Estimates, from a fitted model

# ML-estimated a lattice parameter [ångströms]; ML-estimated Debye temperature [K]
CeGe2Rh2 [I4/mmm, #139] | 4.175, 301
AgSmTe2 [R-3m, #166] | 6.272, 183
Br6Cs2LiY [R-3m, #166] | 9.17, 151
Nb0.97Ti0.03 [Im-3m, #229] | 3.300, 271
CoN3 [Im-3, #204] | 6.204, 564
As2EuTi2 [P-3m1, #164] | 4.029, 268
YCo1.235Pd0.0133Pt0.6517As2 [I4/mmm, #139] | 4.089, 296
eta-Co3NW3 | 10.55, 413
NaRu2Au [P4/mmm] | 3.831, 261
IrO4Ru [P42/mnm, #136] | 5.006, 480
CoF6O2 [Ia-3, #206] | 7.85, 229
Cu20P6Tb3 [Fm-3m, #225] | 8.65, 313
La0.8FePb0.2O3 [R-3c, #167] | 5.988, 431
Cs2LiEuF6 [Fm-3m] | 8.25, 238
Er2Pd5Ru3 [P4/mnc, #128] | 3.963, 281
AgGaS0.62Se1.38 [Fm-3m] | 6.002, 210
CaMnPt4 [P6/mmm, #191] | 5.479, 263
O4VY0.7Yb0.3 [I41/amd, #141] | 7.36, 451
CeTlIn [P-62m] | 5.337, 172
AlMoNi2 [Fm-3m, #225] | 5.680, 318
Cl7Fe2MnNa [Fd-3m, #227] | 10.01, 226
Al12Fe4Gd5Ge6Mg5 [P4/mmm, #123] | 7.47, 374
MgSn3 [Pm-3m] | 4.626, 192
LaNiP [P63/mmc, #194] | 4.051, 316
AuCa3CuS6 [R-3c, #167] | 9.96, 272
Ca2O4Zn [I41/amd, #141] | 4.467, 473
Fe0.99Cd0.08Te [P4/nmm, #129] | 3.937, 178
Ca1.4Co1.6TeO6 [R-3] | 6.69, 458
K8NSn2 [R-3m, #166] | 9.40, 164
CoEu2O7Ti2 [P-421m, #113] | 6.83, 422
NaCuP [P213] | 4.312, 327
Al3Ca [I4/mmm, #139] | 4.806, 462